## Ag2CrCl4 in P212121
ML-r2SCAN+U results
hole DOS mass m$_{dh}$: 5.8 m_e

## TeH$_{28}$C$_{26}$Se$_{5}$O$_{7}$ in No. 4
ML-r2SCAN+rVV10 results
hole DOS mass m$_{dh}$: 7.5 m_e

## RuSSe in No. 198
ML-DFT-r2SCAN results
hole DOS mass m$_{dh}$: 5.8 m_e

## Ba$_{3}$CaO$_{4}$ (barium calcium oxide) in No. 221
ML-DFT-r2SCAN results
hole DOS mass m$_{dh}$: 3.80 m_e

## C$_{10}$H$_{9}$TiN$_{3}$O$_{6}$PV in No. 2
ML-r2SCAN+rVV10 results
hole DOS mass m$_{dh}$: 8.6 m_e

## HgSe2 in I4122
ML-DFT-r2SCAN results
hole DOS mass m$_{dh}$: 1.19 m_e

## Tl2ZrBr4Cl2 in C2/m
ML-r2SCAN+rVV10 results
hole DOS mass m$_{dh}$: 2.30 m_e

## ThMgS3 in Pm-3m
ML-DFT-r2SCAN results
hole DOS mass m$_{dh}$: 1.95 m_e

## C$_{7}$H$_{8}$O$_{3}$Mo in No. 19
ML-r2SCAN+rVV10 results
hole DOS mass m$_{dh}$: 11.2 m_e

## CaNBr in No. 12
ML-DFT-r2SCAN results
hole DOS mass m$_{dh}$: 6.2 m_e

## Sn$_{4}$GeTe$_{6}$ in No. 9
ML-r2SCAN+rVV10 results
hole DOS mass m$_{dh}$: 1.02 m_e

## MgMn$_{2}$Cu$_{2}$(PO$_{4}$)$_{4}$ in No. 1
ML-r2SCAN+U results
hole DOS mass m$_{dh}$: 5.8 m_e

## CdSrGeS$_{4}$ in No. 11
ML-r2SCAN+rVV10 results
hole DOS mass m$_{dh}$: 1.63 m_e

## H29C39Br3N6 in P-1
ML-r2SCAN+rVV10 results
hole DOS mass m$_{dh}$: 7.3 m_e

## NaBa2LaSe4 in P2/m
ML-r2SCAN+rVV10 results
hole DOS mass m$_{dh}$: 1.82 m_e

## Y$_{2}$MgMnO$_{6}$ (yttrium magnesium manganese oxide) in No. 148
ML-r2SCAN+U results
hole DOS mass m$_{dh}$: 3.03 m_e

## Ag$_{3}$TiF$_{7}$ (silver titanium fluoride) in No. 160
ML-DFT-r2SCAN results
hole DOS mass m$_{dh}$: 19.2 m_e

## Li$_{6}$ZrTi$_{2}$N$_{6}$ (lithium zirconium titanium nitride) in No. 147
ML-DFT-r2SCAN results
hole DOS mass m$_{dh}$: 1.54 m_e

## HgCoCl$_{3}$ (mercury cobalt chloride) in No. 11
ML-r2SCAN+U+rVV10 results
hole DOS mass m$_{dh}$: 4.3 m_e

## C$_{14}$H$_{13}$ClO$_{4}$ in No. 2
ML-r2SCAN+rVV10 results
hole DOS mass m$_{dh}$: 9.5 m_e

## BaLa$_{10}$Te$_{19}$Pb$_{5}$Se$_{6}$ in No. 164
ML-r2SCAN+rVV10 results
hole DOS mass m$_{dh}$: 1.83 m_e

## Li$_{4}$AlH$_{7}$ (lithium aluminum hydride) in No. 216
ML-DFT-r2SCAN results
hole DOS mass m$_{dh}$: 3.18 m_e

## Sr3SbBO3 in P63/mmc
ML-DFT-r2SCAN results
hole DOS mass m$_{dh}$: 5.2 m_e

## Rb2CaUBiS6 in Pmm2
ML-r2SCAN+rVV10 results
hole DOS mass m$_{dh}$: 15.5 m_e